compound  functional  remark  result
Zr0.8Ti0.2O2/MoTe2 monolayer interface  ML-r2SCAN with hybrid band edges  a learned potential made the glass; this method failed a lab check  conduction-band offset ΔEc (Zr0.8Ti0.2O2 relative to MoTe2) 0.9 eV
Al0.6Sr0.4O1.3/GaAs interface  ML-r2SCAN with hybrid band edges  a learned potential made the glass; this method failed a lab check  conduction-band offset ΔEc (Al0.6Sr0.4O1.3 relative to GaAs) 2.0 eV